Rough figures, taken from calculations and perturbed at random

| compound | case | method | remark | binding energy (positive if they attract) (Fermi level at the conduction band's bottom) [eV] |
|---|---|---|---|---|
| monoclinic HfO2 | complex of a single Si atom replacing Hf and the H interstitial at nearest-neighbour separation | approximate HSE06 | some electrons of Si_Hf(-2) may be the host's own | 0.34 |